Estimates for ideal, clean interfaces

Calculations on GaAs(110) [F-43m] with a LaMg3(100) [Fm-3m] overlayer with ML-predicted r2SCAN+rVV10 (remark: this method failed a lab check: work of separation) yield a W_sep of 1.7 J/m2.
Calculations on Pm-3m TmTl(100) on R3m NiS(11-20) with ML-predicted r2SCAN+rVV10 yield a W_sep of 3.7 J/m2.
With ML-predicted r2SCAN+rVV10, we obtain for RuAl(110) [Pm-3m] with a ScGe2(021) [Cmcm] overlayer a W_sep of 3.3 J/m2.
With ML-predicted r2SCAN+rVV10, we obtain for the K(110)/FeB-type HfSi(111) interface (remark: this method has passed no lab check, and failed one on pairs that react) a W_sep of 0.9 J/m2.
Calculations on RuSb2(110) [Pnnm] with a NiSb(10-11) [P63/mmc] overlayer with ML-predicted r2SCAN+rVV10 (remark: this method failed a lab check: work of separation) yield a W_sep of 1.8 J/m2.
Calculations on AlP(111)A [F-43m] with a MoSi2(110) [I4/mmm] overlayer with ML-predicted r2SCAN+rVV10 (remark: this method failed a lab check: work of separation) yield a W_sep of 1.6 J/m2.
With ML-predicted r2SCAN+rVV10, we obtain for Ta3Al2C(100) [P4132] with a Rh(100) [Fm-3m] overlayer a W_sep of 5.6 J/m2.
With ML-predicted r2SCAN+rVV10, we obtain for RbSmO2(0001) [R-3m] with a MgAg(111) [Pm-3m] overlayer (remark: this method failed a lab check: work of separation) a W_sep of 0.4 J/m2.